Surrogate-model predictions

With ML-r²SCAN+rVV10, we obtain for a P-6m2 tungsten carbide (10-11)/P6/mmm LaZn5(10-10) stack a work of separation (WoS) of 3.31 J m-2.
Calculations on a Cmc21 disilicon dinitride oxide (010)/P-3m1 zirconium diselenide (0001) stack with ML-r²SCAN+rVV10 yield a work of separation (WoS) of 0.33 J m-2.
Calculations on Ni(001) on LaAlO3(10−14) (rhombohedral perovskite structure) with ML-r²SCAN+rVV10 (remark: this method failed a lab check: a work of adhesion's change between two substrates) yield an interfacial cleavage energy of 1.63 J m-2.
Calculations on a F-43m zinc selenide (110)/Fdd2 Ba3P4(010) stack with ML-r²SCAN+rVV10 yield a work of separation (WoS) of 0.81 J m-2.
Calculations on bismuth(0001) in contact with potassium bromide (110) (rock salt type) with ML-r²SCAN+rVV10 (remark: this method failed a lab check: a work of adhesion's change between two substrates) yield an interfacial cleavage energy of 0.25 J m-2.
With ML-r²SCAN+rVV10, we obtain for Pmmn RuB2(001) on Cmcm ScSi(001) a work of separation (WoS) of 3.27 J m-2.
With ML-r²SCAN+rVV10, we obtain for Pm-3m CuAu3(111) on Pm-3m ZrRu(100) a work of separation (WoS) of 3.64 J m-2.
With ML-r²SCAN+rVV10, we obtain for a Fm-3m thorium mononitride (111)/P42/mnm magnesium fluoride (100) stack (remark: this method failed a lab check: work of separation) a work of separation (WoS) of 0.84 J m-2.
With ML-r²SCAN+rVV10, we obtain for a Pn-3m cuprous oxide (111)/Pnnm iron diarsenide (001) stack a work of separation (WoS) of 1.8 J m-2.
Calculations on bismuth(0001) in contact with tantalum carbide (001) (rock salt type) with ML-r²SCAN+rVV10 (remark: this method has passed no lab check, and failed one on pairs that react) yield an interfacial cleavage energy of 0.77 J m-2.
With ML-r²SCAN+rVV10, we obtain for Fm-3m Rh(100) on I4/mmm Sr2ZnN2(001) (remark: this method failed a lab check: work of separation) a work of separation (WoS) of 1.95 J m-2.
Calculations on a Pm-3n trichromium silicide (100)/P63/mmc rhenium(10-10) stack with ML-r²SCAN+rVV10 yield a work of separation (WoS) of 5.83 J m-2.
Calculations on Pca21 PtGeSe(100) on P4/nmm PbBrF(001) with ML-r²SCAN+rVV10 yield a work of separation (WoS) of 0.41 J m-2.
With ML-r²SCAN+rVV10, we obtain for a Cmcm La3TaO7(001)/Cc copper germanium selenide (010) stack a work of separation (WoS) of 1.04 J m-2.
With ML-r²SCAN+rVV10, we obtain for a P63/mmc niobium diselenide (0001)/Fm-3m praseodymium dihydride (111) stack a work of separation (WoS) of 1.48 J m-2.
With ML-r²SCAN+rVV10, we obtain for I41/amd YSi2(001) on Fm-3m Co2MnAl(100) a work of separation (WoS) of 4.5 J m-2.
With ML-r²SCAN+rVV10, we obtain for barium(110) in contact with dinickel silicide (101) (Co2Si type) (remark: this method has passed no lab check, and failed one on pairs that react) an interfacial cleavage energy of 2.19 J m-2.
Calculations on a P4/nmm NdSF(001)/P4/nmm SrTiN2(001) stack with ML-r²SCAN+rVV10 yield a work of separation (WoS) of 1.05 J m-2.
With ML-r²SCAN+rVV10, we obtain for P213 RhSi(110) on P213 ZrOS(110) (remark: this method failed a lab check: work of separation) a work of separation (WoS) of 1.29 J m-2.
With ML-r²SCAN+rVV10, we obtain for a R-3m LiPb(11-20)/I4/mmm barium orthostannate (001) stack (remark: this method failed a lab check: work of separation) a work of separation (WoS) of 0.75 J m-2.
With ML-r²SCAN+rVV10, we obtain for Fm-3m TaC(100) on Fm-3m DyH2(111) a work of separation (WoS) of 2.01 J m-2.
With ML-r²SCAN+rVV10, we obtain for a P4/mbm Nb3B2(111)/P63/mmc technetium(0001) stack a work of separation (WoS) of 5 J m-2.
With ML-r²SCAN+rVV10, we obtain for an Im-3m iron(110)/R-3 calcium stannate (01-12) stack (remark: this method failed a lab check: work of separation) a work of separation (WoS) of 1.83 J m-2.
With ML-r²SCAN+rVV10, we obtain for a Pm-3m MgAu(100)/Fm-3m tantalum carbide (100) stack a work of separation (WoS) of 2.66 J m-2.